## CsLiSnCl6 (P312, trigonal)
ML-r²SCAN+rVV10 results
estimated band gap: 3.66 eV

## Bi3Al5O12 (Ia-3d, cubic)
ML-DFT-r2SCAN results
estimated band gap: 3.63 eV